Predictions of a model fitted to DFT (not first-principles results)

interface between NbIr and c-BN(110) by ML-r2SCAN with HSE06 band edges (remark: this method failed a lab check) -> electron barrier 3.05 eV
GaF₃(101̄4)/SrS(100) by ML-r2SCAN+rVV10 (remark: this method failed a lab check) -> work of separation 1.00 J/m²
K₃Cr₂P₃S₁₂ (No. 14) by ML-r2SCAN+rVV10 -> predicted band gap 1.94 eV
BaSr3Ge4Te12 (I4122) by ML-DFT-r2SCAN -> bulk modulus 25.4 GPa
ordered Y₃In₀.₅Al₀.₅ (No. 123), Inᵢ migration, path: the easiest by ML-r2SCAN on a learned potential's paths -> migration barrier 0.74 eV
RbCu9Sn4 (R-3m) by ML-DFT-r2SCAN -> shear modulus 32.7 GPa
Sr₂SnS₄(100)/BaMg₂Sb₂(0001) junction by ML-r2SCAN+rVV10 with HSE06 band edges -> valence offset (film less substrate) -2.37 eV
Mg₉NiHg₂Te₁₀Se₂ (No. 31) by ML-DFT-r2SCAN -> electronic permittivity 6.24
a-ZrO₂–Pb₃Ca interface, with 7 interfacial O atoms per nm² by ML-DFT-r2SCAN (remark: a learned potential made the glass; this method failed a lab check) -> effective work function 4.40 eV
Zn(101̄0)/monolayer Bi₂Se₃ contact by ML-r2SCAN+rVV10 with HSE06 band edges (remark: this method failed a lab check) -> electron barrier -0.78 eV
strontium hafnium sulfide (No. 62) by ML-DFT-r2SCAN (remark: without LO-TO splitting) -> highest zone-center phonon 409 cm-1
Na2Te2O7 (Fdd2), (100) surface by ML-DFT-r2SCAN -> ionization potential 6.80 eV